| Crystal | Symmetry | Functional | Localized surface plasmon resonance quality factor −ε1/ε2 at 633 nm |
|---|---|---|---|
| tetragonal Al6LaZn2 | P4/mmm, #123 | ML-r2SCAN meta-GGA | 0.6 |
| orthorhombic BaHg6 | Pnma, #62 | ML-r2SCAN meta-GGA | 0.1 |
| La2YZn7Pd4 | P42/mmc | ML-r2SCAN meta-GGA | 0.6 |
| tetragonal Al2CrPt4Sc | I4_1/amd, #141 | ML-r2SCAN meta-GGA | 0.0 |
| tetragonal Mo19NbSi2W50 | P422, #89 | ML-r2SCAN meta-GGA | 0.0 |
| hexagonal HgMn3PtY3Zn | P-6, #174 | ML-r2SCAN meta-GGA | 0.2 |
| orthorhombic GaPtRuV | Pmmm, #47 | ML-r2SCAN meta-GGA | 0.0 |
| tetragonal Mo2Ni9Si | P4/mmm, #123 | ML-r2SCAN meta-GGA | 0.1 |
| Y3GeC | Cmcm | ML-r2SCAN meta-GGA | 0.0 |
| monoclinic Au2Pd3Ti4 | C2/m, #12 | ML-r2SCAN meta-GGA | 0.0 |
| cubic Au2InMo | Fm-3m, #225 | ML-r2SCAN meta-GGA | 0.0 |
| Mg2Al3 | R-3m | ML-r2SCAN meta-GGA | 2.0 |
| tetragonal O6Re2W | P4_2/mnm, #136 | ML-r2SCAN meta-GGA | 0.2 |
| rhombohedral In3S2Ti | R3m, #160 | ML-r²SCAN+rVV10 | 0.5 |
| cubic Cu4NbRh | F-43m, #216 | ML-r2SCAN meta-GGA | 0.0 |
| hexagonal Hf2La3Mg3 | P-62m, #189 | ML-r2SCAN meta-GGA | 0.5 |
| cubic AlCu2Ti | Fm-3m, #225 | ML-r2SCAN meta-GGA | 0.1 |
| orthorhombic Mo3NiTa2 | Cmmm, #65 | ML-r2SCAN meta-GGA | 0.1 |
| cubic Al3As2Au3Ca14Cd3 | Fm-3m, #225 | ML-r2SCAN meta-GGA | 0.2 |
| tetragonal In5NiY | P4/mmm, #123 | ML-r2SCAN meta-GGA | 0.2 |
| Ba4Hf4Ga3Sn6Au2 | R-3m | ML-r2SCAN meta-GGA | 0.0 |
| orthorhombic Ca5Cd6 | Cmmm, #65 | ML-r2SCAN meta-GGA | 1.4 |
| monoclinic CNSc4 | C2/m, #12 | ML-r2SCAN meta-GGA | 0.0 |
| cubic LaMg | Pm-3m, #221 | ML-r2SCAN meta-GGA | 0.4 |
| orthorhombic AuCuRh3Sc2Ti3 | Amm2, #38 | ML-r2SCAN meta-GGA | 0.0 |
| monoclinic Au3MnSi4Y2 | Cm, #8 | ML-r2SCAN meta-GGA | 0.0 |
| Cu3Bi | Pm-3m | ML-r2SCAN meta-GGA | 0.2 |
| tetragonal Ca4Cu3La2Rh | P-4m2, #115 | ML-r2SCAN meta-GGA | 0.5 |
| Ag3Pd7Al2 | P2/m | ML-r2SCAN meta-GGA | 0.5 |
| monoclinic Al2Ga5Mg5 | C2/m, #12 | ML-r2SCAN meta-GGA | 0.9 |
| CaY4S4 | C2/m | ML-r2SCAN meta-GGA | 0.7 |
| tetragonal HfNi2Y | P4/mmm, #123 | ML-r2SCAN meta-GGA | 0.1 |